Estimated by a model fitted to DFT

monoclinic ZrO2 in P21/c, Cl_O-N_i complex | ML-predicted HSE06 | pair binding energy (Cl_O^• + N_i′′ → (Cl_O–N_i)′, isolated defects minus complex): 0.72 eV
Si-I, Hf_Si-Se_Si complex | surrogate HSE06 | pair binding energy (Hf_Si^× + Se_Si^× → (Hf_Si–Se_Si)^×, isolated defects minus complex): 0.84 eV
cubic diamond (C), Y_C-Fe_i complex | estimated HSE06 | pair binding energy (neutral pair from neutral constituents, isolated defects minus complex): 4 eV
beta-Ga2O3 in C2/m, Zn on Ga's site next to interstitial Cl | estimated HSE06 | pair binding energy (Zn_Ga^× + Cl_i^• → (Zn_Ga–Cl_i)^•, isolated defects minus complex): 0.62 eV
quartz (SiO2) in P3221, H_i-Na_i complex | ML-estimated HSE06 | pair binding energy (Fermi energy at the valence band edge, isolated defects minus complex): -1.13 eV
rutile GeO2 in P42/mnm, V_Ge-Li_i complex | ML-estimated HSE06 | pair binding energy (neutral pair from neutral constituents, isolated defects minus complex): 4.18 eV
monoclinic HfO2 in P21/c, Sc on Hf's site next to interstitial Ni | estimated HSE06 | pair binding energy (Fermi level at the host's own trapped hole's level, isolated defects minus complex): 0.56 eV
hexagonal GaN, Li_Ga-N_i complex | surrogate HSE06 | pair binding energy (Li_Ga^× + N_i^•• → (Li_Ga–N_i)^••, isolated defects minus complex): 3.71 eV
4H-SiC in P63mc, Ag on C's site next to Be on Si's site | ML-HSE06 | pair binding energy (Ag_C^• + Be_Si′ → (Ag_C–Be_Si)^×, isolated defects minus complex): 3.28 eV
alpha-Al2O3, Fe_Al-Te_O complex | ML-HSE06 | pair binding energy (Fe_Al^× + Te_O^•• → (Fe_Al–Te_O)^••, isolated defects minus complex): 1.22 eV
ZrHfO4 in Pc, Ga_Hf-Na_Zr complex, long-range-ordered alloy | ML-estimated HSE06 | pair binding energy (Fermi energy at mid-gap, isolated defects minus complex): -0.19 eV
ceria (CeO2) in Fm-3m, Sr_Ce-Ti_Ce complex | ML-HSE06 | pair binding energy (Sr_Ce′′ + Ti_Ce^× → (Sr_Ce–Ti_Ce)′′, isolated defects minus complex): 0.45 eV
ZB InP, Cl_P-Si_P complex | estimated HSE06 | pair binding energy (Cl_P^•• + Si_P′ → (Cl_P–Si_P)^•, isolated defects minus complex): 0.55 eV
wurtzite AlN in P63mc, vacancy of Al next to interstitial Ni | ML-HSE06 | pair binding energy (V_Al^× + Ni_i^•• → (V_Al–Ni_i)^••, isolated defects minus complex): 2.4 eV
rhombohedral LaAlO3 in R-3c, Hf on Al's site next to In on Al's site | ML-HSE06 | pair binding energy (Hf_Al^• + In_Al^× → (Hf_Al–In_Al)^•, isolated defects minus complex): 0.06 eV
hexagonal BN, defect pair of O incorporated on the N sublattice and a vanadium interstitial | ML-HSE06 | pair binding energy (neutral pair from neutral constituents, isolated defects minus complex): 2.02 eV
rutile SnO2 in P42/mnm, Ga_Sn-Fe_i complex | ML-HSE06 | pair binding energy (Fermi energy at mid-gap, isolated defects minus complex): 1.5 eV
zinc-blende GaP in F-43m, C_P-Zr_Ga complex | ML-HSE06 | pair binding energy (C_P′ + Zr_Ga^× → (C_P–Zr_Ga)′, isolated defects minus complex): 0.21 eV
ZnGaInO4 in P2/m, Na_In-Fe_i complex, long-range-ordered alloy | surrogate HSE06 | pair binding energy (Na_In′′ + Fe_i^• → (Na_In–Fe_i)′, isolated defects minus complex): 1.39 eV
2H-WSe2, Na_W-V_Se complex | estimated HSE06 | pair binding energy (Na_W′ + V_Se^× → (Na_W–V_Se)′, isolated defects minus complex): 1.59 eV
cuprite (Cu2O), Ni_Cu-Co_i complex | ML-estimated HSE06 | pair binding energy (Ni_Cu′ + Co_i^× → (Ni_Cu–Co_i)′, isolated defects minus complex): 0.51 eV
bixbyite In2O3 in Ia-3, Al on In's site next to interstitial Fe | ML-estimated HSE06 | pair binding energy (Al_In^× + Fe_i^••• → (Al_In–Fe_i)^•••, isolated defects minus complex): 0.6 eV
anatase TiO2 in I41/amd, B on Ti's site next to Mg on Ti's site | ML-estimated HSE06 | pair binding energy (Fermi energy at the conduction band edge, isolated defects minus complex): 0.07 eV
beta-Si3N4, In_Si-O_i complex | ML-HSE06 | pair binding energy (Fermi energy at the conduction band edge, isolated defects minus complex): -0.78 eV